Approximate values from a learned model (not first-principles results):

[ML-r²SCAN] ZnInAlF6 [P312, no. 149] (remark: without LO-TO splitting): highest optical phonon frequency at Γ = 560 cm^-1
[ML-r²SCAN] NaLu4Hf2CuSe11 [C2, no. 5] (remark: without LO-TO splitting): highest optical phonon frequency at Γ = 223 cm^-1